Surrogate-model predictions for possibly hypothetical materials (not calculations):

crystal & symmetry & theory & remark & result \\
\hline
BeMgS$_2$(114) surface & #122 & ML-DFT-r2SCAN & - & ionization potential 6.56 eV \\
BaNbO$_6$As & #14 & ML-DFT-r2SCAN & - & effective mass (holes) 7.4 m₀ \\
PbGe$_{0.75}$Ti$_{0.25}$O$_3$/strontium stannate heterojunction, (001) orientation, at the in-plane lattice constant of SrTiO$_3$ & - & an ML model of a dielectric-dependent hybrid+SOC & this method failed a lab check & valence band lineup (PbTi$_{0.25}$Ge$_{0.75}$O$_3$ measured from SrSnO$_3$) 1.61 eV \\
ordered Zr$_{2.5}$Ti$_{2.5}$BP$_3$ & #29 & ML-DFT-r2SCAN & - & α$_V$/3 at 300 K 7.6 10⁻⁶/K \\